spiroffite (Mn₂Te₃O₈) by ML-hybrid DFT (HSE06) → estimated band gap 3.7 eV
SrBeZr₂N₄ in #63 by ML-DFT (r2SCAN) → shear modulus 113 GPa